| formula | space group | case | functional | remark | result |
|---|---|---|---|---|---|
| a-AlSiYBOxNy (Al:Si:Y:B = 50:23:21:6, O:N = 65:35) | - | - | ML-DFT (r2SCAN) | a learned potential made the glass | low-frequency dielectric constant 10.7 |
| Ge | Fd3̄m | Cu substitutional | ML-hybrid DFT (HSE06) | further charges may be stable | E(0/-) - E_VBM 0.05 eV |
| Mg₂BeO₃ | P6₁ | - | ML-r2SCAN, quasi-harmonic to first order | - | α_V/3 at 300 K (r2SCAN) 5.6 ×10⁻⁶ K⁻¹ |
| B₂₁Ni₅₀P₁₂Pt₁₇ metallic glass | - | - | ML-DFT (r2SCAN) | a learned potential made the glass | formation energy -0.25 eV per atom |